4H-SiC channel with a Tm0.9Zn0.1O1.45 dielectric; ML-r2SCAN with hybrid band edges (remark: a learned potential made the glass; this method failed a lab check; 4f levels left out); conduction band discontinuity (insulator relative to the semiconductor): -0.17 eV
1L MoSe2 channel with a Nb2Sn2O9 dielectric; ML-r2SCAN with hybrid band edges (remark: a learned potential made the glass; this method failed a lab check); conduction band discontinuity (insulator relative to the semiconductor): -0.35 eV
amorphous Zn0.8Ba0.2Se1 on 4H-SiC; ML-r2SCAN with hybrid band edges (remark: a learned potential made the glass; this method failed a lab check); conduction band discontinuity (insulator relative to the semiconductor): -0.01 eV
InAlAs2 channel with a Ti0.6Hf0.4O1.71N0.19 dielectric; ML-r2SCAN with hybrid band edges (remark: a learned potential made the glass; this method failed a lab check); conduction band discontinuity (insulator relative to the semiconductor): 0.59 eV
4H-SiC channel with a Ge0.9P0.1O2.05 dielectric; ML-r2SCAN with hybrid band edges (remark: a learned potential made the glass; this method failed a lab check); conduction band discontinuity (insulator relative to the semiconductor): 0.49 eV
GaSb channel with a La0.6Sc0.4O1.5 dielectric; ML-r2SCAN with hybrid band edges (remark: a learned potential made the glass; this method failed a lab check); conduction band discontinuity (insulator relative to the semiconductor): 2.32 eV
GaN channel with a Ge0.8Al0.2O1.9 dielectric; ML-r2SCAN with hybrid band edges (remark: a learned potential made the glass; this method failed a lab check); conduction band discontinuity (insulator relative to the semiconductor): 1.29 eV
GaN channel with a SnN0.36O1.45 dielectric; ML-r2SCAN with hybrid band edges (remark: a learned potential made the glass; this method failed a lab check); conduction band discontinuity (insulator relative to the semiconductor): -0.81 eV